- Bi$_{2}$S$_{6}$Se$_{2}$Sr$_{5}$ (No. 164): ML-r2SCAN+rVV10 valence-band hole effective mass 1.01 m_e
- Al$_{7}$O$_{13}$PbTl$_{3}$ (No. 161): ML-DFT-r2SCAN valence-band hole effective mass 7.5 m_e